Machine-learning estimates, not calculations

At the surrogate r2SCAN+rVV10 level, BAs(111)B on top of CaF2(111) shows a W_sep of 0.83 J/m².

At the surrogate r2SCAN+rVV10 level, LaMg(100) on top of InGaN2(010) [wurtzite (10-10)] (remark: this method failed a lab check: work of separation) shows a W_sep of 2.62 J/m².

According to surrogate r2SCAN+rVV10, Fm-3m K2Pt(110) on Pna21 MgSiN2(010) has a W_sep of 0.78 J/m².

According to surrogate r2SCAN+rVV10, Nb3Au(100) on top of TmIn3(100) has a W_sep of 2.95 J/m².

At the surrogate r2SCAN+rVV10 level, TaIr3(100) on top of hexagonal La(0001) shows a W_sep of 4.15 J/m².

According to surrogate r2SCAN+rVV10, Pm-3m YAg(110) on R-3m NaErS2(10-14) (remark: this method failed a lab check: work of separation) has a W_sep of 1.23 J/m².

At the surrogate r2SCAN+rVV10 level, Au(100) on top of Pd5B2(201) shows a W_sep of 2.86 J/m².

According to surrogate r2SCAN+rVV10, the VN(110)/Zn(0001) interface (remark: this method has passed no lab check, and failed one on pairs that react) has a W_sep of 2.11 J/m².

According to surrogate r2SCAN+rVV10, Si3Ge(112) [diamond structure (110)] on top of CuBSe2(101) has a W_sep of 1.43 J/m².

According to surrogate r2SCAN+rVV10, Pnma MoO3(100) on I-42d ZnSiAs2(110) has a W_sep of 0.68 J/m².

According to surrogate r2SCAN+rVV10, Pt2Si(112) on top of Tm(0001) has a W_sep of 4.42 J/m².

According to surrogate r2SCAN+rVV10, Co2MnGa(110) on top of V(110) has a W_sep of 5.3 J/m².

According to surrogate r2SCAN+rVV10, TaGe2(0001) on top of GeSb2Te4(0001) (remark: this method failed a lab check: work of separation) has a W_sep of 1.05 J/m².

According to surrogate r2SCAN+rVV10, Fe(110) on C(0001) (graphite structure) (remark: this method failed its lab check) has a W_sep of 0.62 J/m².

At the surrogate r2SCAN+rVV10 level, Pmmn TaNi3(001) on P-31m Li2ZrF6(10-11) (remark: this method failed a lab check: work of separation) shows a W_sep of 0.38 J/m².

According to surrogate r2SCAN+rVV10, K2SiF6(111) on top of SiSe2(100) has a W_sep of 0.11 J/m².

According to surrogate r2SCAN+rVV10, K(111) on top of Sb2Te(0001) has a W_sep of 0.91 J/m².

According to surrogate r2SCAN+rVV10, CsAu(110) on top of CuInS2(101) has a W_sep of 0.87 J/m².

According to surrogate r2SCAN+rVV10, P-6m2 LiPd(10-11) on P6/mmm LaGa2(0001) has a W_sep of 2.44 J/m².

At the surrogate r2SCAN+rVV10 level, I-43d Y2C3(110) on C2/c ZrMo2O8(001) (remark: this method failed a lab check: work of separation) shows a W_sep of 2.88 J/m².

At the surrogate r2SCAN+rVV10 level, P63mc BeO(0001)B on Pnma TcP3(100) shows a W_sep of 0.67 J/m².

According to surrogate r2SCAN+rVV10, TmMg(110) on top of MoSi2(001) has a W_sep of 3.45 J/m².

According to surrogate r2SCAN+rVV10, PdCoO2(0001) on top of V3B2(100) has a W_sep of 5.56 J/m².

At the surrogate r2SCAN+rVV10 level, V3B4(001) on top of TiAl3(001) shows a W_sep of 4.21 J/m².